Estimates, from a fitted model

For each compound: ML-estimated elastic constant C13 [GPa]; ML-estimated enthalpy of formation [eV/atom]; ML-estimated Debye characteristic temperature [kelvin]; ML-estimated shear modulus [GPa]
MgSb = 27.7 -0.37 248 23.4
ZrNi2O4 = 126 -2.30 538 77
Mn3.05Sn0.95 = 27.3 -0.05 289 41.8
CsRhO2 = 23.8 -1.24 215 20.1
NbCo2B2C = 180 -0.41 590 126
TiIr2 = 188 -0.64 344 136
Li4SiN2O = 38.6 -1.50 766 62
Sc2As5 = 41.1 -0.75 323 47.4
Be2RuO4 = 145 -2.20 648 85
rhombohedral ScKTe2 (R-3m) = 19.4 -1.44 212 20.0
BrCl = 5.8 -0.12 128 4.62
Li0.3Na0.7IO3 = 18.6 -1.01 272 18.1
Co3Sb2Te2O14 = 113 -1.39 491 78
GdPb2 = 42.8 -0.54 154 23.3
tetragonal RbC3 (I4/mcm) = 9.1 0.13 212 10.3
Mn0.98Mg0.01Ca0.01Si0.2C0.8O3 = 78 -2.01 528 48.4
ZnBi0.4In1.6S4 = 39.3 -0.73 256 24.0
CaICl = 8.1 -2.30 167 9.0
CeMo2Si2 = 83 -0.59 356 74
FeH3O3 = 40.2 -1.26 548 40.8
LaCl2.25I0.75 = 20.3 -2.54 199 15.0
Tl0.9Sb0.1 = 30.4 -0.02 83.0 6.7
Re0.25Co0.75 = 148 -0.01 459 127